Neural-network predictions for real and hypothetical materials:

LiV2O5 [P4mm, no. 99] by ML-r²SCAN+U (remark: without LO-TO splitting) → top optical phonon 1049 cm⁻¹
AlGaBiN3 [Pc] by ML-r2SCAN → electronic permittivity by r2SCAN 6.9
Lu3GaO6 [Ia-3, no. 206], Lu–Ga antisite pair, charge: 0 by ML-r²SCAN+U → energy to exchange two nearby atoms 0.1 eV
CaNi3Zn4 [P4/mmm, no. 123] by ML-r2SCAN → bulk modulus 95 GPa